Surrogate-model predictions

Crystal  Symmetry  Case  Theory  Migration barrier [eV]
ZnO  -  interstitial Mo diffusion, 2+ charge state  surrogate DFT (r2SCAN)  1
ZnS  F-43m  Br migration by the vacancy mechanism, zinc-blende, on S's site, paired with a vacancy of S, charge +1  surrogate hybrid DFT (HSE06)  2.65
tetragonal ZrO₂  P4₂/nmc  interstitial W diffusion, 2+ charge state  ML-estimated DFT (r2SCAN)  2.23
Rh  -  diffusion of Rh-site H via Rh vacancies  ML-estimated DFT (r2SCAN)  0.82
ordered zinc blende SiGe  F-43m  interstitial vanadium diffusion, neutral charge state  surrogate hybrid DFT (HSE06)  1.5
MgO  -  interstitial As diffusion, 1+ charge state  ML-DFT (r2SCAN)  0.95
ZnTe  F-43m  Ti migration by the interstitial mechanism, zinc-blende, charge +4  estimated hybrid DFT (HSE06)  1.57
AlAs  -  interstitial Sn diffusion, 2+ charge state  estimated DFT (r2SCAN)  1.36
orthorhombic YF₃  Pnma  diffusion of F-site S via F vacancies, neutral charge state  ML-estimated DFT (r2SCAN)  0.93
GeO2  P42/mnm  B migration by the interstitial mechanism, rutile, charge -1  ML-estimated hybrid DFT (HSE06)  1.7
orthorhombic Si₂N₂O  Cmc2₁  interstitial Fe diffusion, 1+ charge state  ML-predicted hybrid DFT (HSE06)  0.44
zinc blende BAs  F-43m  diffusion of B-site Ni via B vacancies, 2- charge state  ML-predicted DFT (r2SCAN)  3.33
HfSiO4  I41/amd  Y migration by the interstitial mechanism, zircon-type, charge +3  ML-hybrid DFT (HSE06)  1.2
ordered crystalline ZnGaInO₄  P2/m  interstitial Re diffusion, 2+ charge state  ML-estimated hybrid DFT (HSE06)  1.09
W  -  diffusion of W-site As via W vacancies  ML-DFT (r2SCAN)  2.13
bixbyite In₂O₃  Ia-3  diffusion of In-site Ta via In vacancies, 1- charge state  estimated DFT (r2SCAN)  3.13
wurtzite BeO  P6₃mc  diffusion of O-site S via O vacancies, neutral charge state  ML-DFT (r2SCAN)  5.08
3C-SiC  F-43m  interstitial Hf diffusion, 1+ charge state  ML-predicted DFT (r2SCAN)  1.8
TiSi2  Fddd  F migration by the vacancy mechanism, C54, on Ti's site, paired with a vacancy of Ti  ML-estimated DFT (r2SCAN)  3.8
cuprite Cu₂O  Pn-3m  interstitial N diffusion, 1- charge state  estimated hybrid DFT (HSE06)  1.11
AlN  P63mc  Si migration by the interstitial mechanism, wurtzite, charge -2  estimated hybrid DFT (HSE06)  1.48
θ-Al₂O₃  C2/m  diffusion of O-site Te via O vacancies, 2+ charge state  estimated hybrid DFT (HSE06)  2.9
diamond-cubic C  Fd-3m  interstitial Si diffusion, 4+ charge state  ML-predicted DFT (r2SCAN)  3.16
fluorite-type CaF₂  Fm-3m  interstitial La diffusion, 3+ charge state  ML-estimated hybrid DFT (HSE06)  2.8